Estimates from a network trained on simulations for known or invented materials:

[ML-r2SCAN+rVV10] Rh(001) on top of ZrO₂(1̄11) (baddeleyite structure) (remark: this method failed a lab check): work of separation = 1.7 J/m^2
[ML-r2SCAN+rVV10] CuPd(110) on top of CdF₂(111) (fluorite structure) (remark: this method failed a lab check): work of separation = 0.8 J/m^2
[ML-r2SCAN+rVV10] Ce(111) on top of MoC(101̄1) (tungsten carbide structure) (remark: this method failed a lab check): work of separation = 3.4 J/m^2
[ML-r2SCAN+rVV10] CoAl(110) on top of KCl(001) (rock salt structure) (remark: this method failed a lab check): work of separation = 0.3 J/m^2
[ML-r2SCAN+rVV10] Ni(001) on top of PbWO₄(101) (scheelite structure) (remark: this method failed a lab check): work of separation = 1.0 J/m^2
[ML-r2SCAN+rVV10] CuPd(110) on top of Pb-ended PbTiO₃(100) (tetragonal perovskite structure) (remark: this method failed a lab check): work of separation = 1.1 J/m^2
[ML-r2SCAN+rVV10] Ni(111) on top of Mo₂N(100) (anti-anatase structure) (remark: this method failed a lab check): work of separation = 3.9 J/m^2
[ML-r2SCAN+rVV10] Au(111) on Al-ended Ta2AlC(0001) (211 MAX structure) (remark: this method failed a lab check): work of separation = 3.3 J/m^2
[ML-r2SCAN+rVV10] Ni(111) on top of TiAl-ended Ti₃AlN(001) (antiperovskite structure) (remark: this method failed a lab check): work of separation = 4.2 J/m^2
[ML-r2SCAN+rVV10] Ba(110) on RuO2(100) (rutile structure) (remark: this method failed a lab check): work of separation = 3.4 J/m^2
[ML-r2SCAN+rVV10] Rh(001) on top of Ca-ended CaTiO₃(010) (orthorhombic perovskite structure) (remark: this method failed a lab check): work of separation = 1.4 J/m^2
[ML-r2SCAN+rVV10] CuAu(101) on top of WO₃(010) (monoclinic tungsten trioxide structure) (remark: this method failed a lab check): work of separation = 0.6 J/m^2